ML estimates for known or invented materials:

We ran ML-r2SCAN on Cs4RbK3F8 (cesium rubidium potassium fluoride) in R-3m and found that its mean electron effective mass is 0.5 electron masses.